At the ML-r2SCAN meta-GGA level, Y2O2Te (space group Fddd) shows a predicted E_g of 1.86 eV.
According to ML-r2SCAN meta-GGA, an Au3Hf electrode on a-Al2O3 (remark: a learned potential made the glass) has an unrelaxed work of adhesion of 1.45 J/m2.
At the ML-HSE06 + SOC level, Zn0.0625Cd0.9375Se/AlAs0.75P0.25 on Zn0.375Cd0.625Se(001) (remark: this method failed a lab check) shows a conduction-band offset (AlAs0.75P0.25 minus Zn0.0625Cd0.9375Se) of 0.63 eV.
According to ML-r2SCAN meta-GGA, Pd2HfIn (space group P4/mmm) has a formation energy per atom of -0.68 eV per atom.
At the ML-r²SCAN+rVV10 level, a (11-1)-oriented ordered Hg0.5Zn0.5O surface (space group C2/m) shows an IP of 5.65 eV.
According to ML-HSE06 + SOC, Ge/AlAs0.125P0.875 on Ge(110) (remark: this method failed a lab check) has a conduction-band offset (AlAs0.125P0.875 minus Ge) of -0.25 eV.
According to ML-r2SCAN meta-GGA, Ca2SiO4 (space group Pna21) has a m_h of 9.4 m_e.
According to ML-r2SCAN meta-GGA, Ba6PtMg (space group R-3) has a bulk modulus of 11.3 GPa.
According to ML-r2SCAN meta-GGA, TiNi2Cu (space group P4/mmm) has an intraband plasma frequency of 4.17 eV.
At the ML-r²SCAN+rVV10 level, amorphous Si94Sr6 oxynitride with 50% N (remark: a learned potential made the glass) shows a Young's modulus E of 147 GPa.
At the ML-r2SCAN meta-GGA level, a (10-11)-oriented ordered Ta3Sn0.25Ge0.75 surface (space group R-3c) shows a specific surface energy of 2.18 J/m2.
At the ML-r2SCAN meta-GGA level, the Dy_Lu + Lu_Dy antisite pair in Lu3DyCs4 (space group Pmn21) (charge: 0) shows a formation energy of a close antisite pair of -0.01 eV.
According to ML-r²SCAN with HSE06's shift, a-Si53As22Te25 (remark: a learned potential made the glass; this method failed a lab check) has a predicted band gap energy by the Tauc method of 1.06 eV.
At the ML-r²SCAN+rVV10 with HSE06 band edges level, Pnma Co2Si(100) on C2221 Y3TaO7(010) (remark: this method failed a lab check) shows a Schottky barrier Φ_n of 1.94 eV.
At the ML-r2SCAN meta-GGA level, Zn2Sn3S8 (space group C2/m) (at 300 K) shows a k_L (no isotope scattering) of 6.2 W/(m K).
At the ML-r2SCAN meta-GGA level, Vac(S)^0 in Cu2BeGeTe2S2 (space group C2) (sulfur chemical potential at its upper limit) shows an E_form of 2.40 eV.
According to ML-HSE06 hybrid DFT, N(O) in Bi14O16(SeO4)5 (space group C2) (remark: further charges may be stable) has an E(1−/0) - E_VBM of 1.18 eV.
According to ML-r2SCAN meta-GGA, crystalline PtTiN2 on amorphous ZrO2 with 4.5 O/nm² between them (remark: a learned potential made the glass; this method failed a lab check) has an effective work function (EWF) of 4.95 eV.
At the ML-r²SCAN+D3 level, amorphous As18Sb28Te54 (remark: a learned potential made the glass) shows a predicted E_gap (excl. tail states) of 0.96 eV.
At the ML-r²SCAN+rVV10 level, C40 TaGe2(10-10) on antiperovskite Na3OCl(100) (remark: this method failed a lab check) shows a work of separation of 1.93 J/m2.
At the ML-r²SCAN with HSE06 band edges level, interstitial H in LuVO4 (space group I41/a) (in the growth that favours it most) (remark: further charges may be stable) shows a formation energy for E_F in the middle of the band gap of 0.37 eV.
At the ML-r²SCAN+rVV10 level, amorphous 46Ta2O5·54SiO2 (remark: a learned potential made the glass) shows a formation energy per atom of -3.00 eV per atom.
According to ML-r²SCAN+rVV10, Na3NbO4 (space group P2/c) has a predicted E_g of 4.58 eV.
According to ML-DD-r²SCANH with spin-orbit coupling, TlW2SbO8 (space group P-1) has a predicted E_g of 4.36 eV.